Surrogate-model predictions

compound, space group, case, theory, result
AlAs, -, "W_Al with a neighbouring V_Al, q = 0, zinc-blende", ML-estimated r2SCAN, migration barrier 2.23 eV
MoS2, P63/mmc, "vanadium migration by the interstitial mechanism, bulk 2H, charge +1", ML-estimated DFT-HSE06, migration barrier 1.17 eV
fluorite CaF2, -, interstitially diffusing As [+5], surrogate HSE06, hopping barrier for long-range diffusion 2.64 eV
InP, F-43m, "Mo interstitial carrying total charge +4, zinc-blende", ML-predicted r2SCAN, migration barrier 1.88 eV